Compound; Symmetry; Functional; Estimated band gap [eV]
rhombohedral TaNbV₂O₆; No. 146; ML-HSE06; 1.29